Calculated results with some random noise added

Crystal & Space group & Case & Theory & Binding energy (positive if they attract) (La_Hf(0) + v_O(+2) → La_Hf–v_O(+2)) [eV] \\
\hline
HfO2 & Pca21 & substitutional La on the Hf site and a vacant O site side by side & approximate HSE06 & 0.71 \\